Estimated by a model fitted to DFT

| Crystal | Method | Remark | Result |
|---|---|---|---|
| monoclinic HfSe3(101) with a rhombohedral MoB2(10-14) overlayer | ML-r²SCAN+rVV10 | this method failed a lab check: work of separation | ideal work of separation (W_sep) 1.23 J m⁻² |
| Tl(0001) on Nb2O5(110) (B-type pentoxide structure) | ML-r²SCAN+rVV10 | this method failed a lab check: a work of adhesion's change between two substrates | separation work 0.63 J m⁻² |
| ferroelectric orthorhombic HfO2(100) with an orthorhombic GeAsSe(001) overlayer | ML-r²SCAN+rVV10 | - | ideal work of separation (W_sep) 0.47 J m⁻² |
| cubic Ag2O(100) with a tetragonal Ca4Sb2O(001) overlayer | ML-r²SCAN+rVV10 | - | ideal work of separation (W_sep) 2.24 J m⁻² |
| P-3m1 Zr5Te6(10-11) on I-42d MgGeAs2(001) | ML-r²SCAN+rVV10 | this method failed a lab check: work of separation | ideal work of separation (W_sep) 1.04 J m⁻² |
| cubic Ca3SnO(110) with a monoclinic ZrSe3(001) overlayer | ML-r²SCAN+rVV10 | - | ideal work of separation (W_sep) 1.17 J m⁻² |
| Fm-3m Co2FeAl(111) on R-3m RbLuO2(0001) | ML-r²SCAN+rVV10 | this method failed a lab check: work of separation | ideal work of separation (W_sep) 0.44 J m⁻² |
| Cmce CoGe2(110) on Im-3m Na(110) | ML-r²SCAN+rVV10 | - | ideal work of separation (W_sep) 1.4 J m⁻² |
| cubic TiW(110) [bcc (110)] with a hexagonal Ti2InN(10-10) overlayer | ML-r²SCAN+rVV10 | - | ideal work of separation (W_sep) 2.16 J m⁻² |
| β′-NbRu(101) with a tetragonal Ta2Si(211) overlayer | ML-r²SCAN+rVV10 | - | ideal work of separation (W_sep) 4.82 J m⁻² |
| AgMg(110)/MgTiO3(0001) stack | ML-r²SCAN+rVV10 | this method failed a lab check: a work of adhesion's change between two substrates | separation work 1.14 J m⁻² |
| rhombohedral KLuS2(10-14) with a cubic TaIr3(110) overlayer | ML-r²SCAN+rVV10 | this method failed a lab check: work of separation | ideal work of separation (W_sep) 2.12 J m⁻² |
| tetragonal Nb5Se4(110) with a cubic HfRu(110) overlayer | ML-r²SCAN+rVV10 | - | ideal work of separation (W_sep) 2.25 J m⁻² |
| pyrochlore Lu2Sn2O7(110) with a cubic TmAu(100) overlayer | ML-r²SCAN+rVV10 | this method failed a lab check: work of separation | ideal work of separation (W_sep) 3.35 J m⁻² |
| cubic TaN(100) with a B2 VTc(110) overlayer | ML-r²SCAN+rVV10 | - | ideal work of separation (W_sep) 3.87 J m⁻² |
| orthorhombic LaGaO3(110) with an α2-Ti3Al(10-10) overlayer | ML-r²SCAN+rVV10 | this method failed a lab check: work of separation | ideal work of separation (W_sep) 3.22 J m⁻² |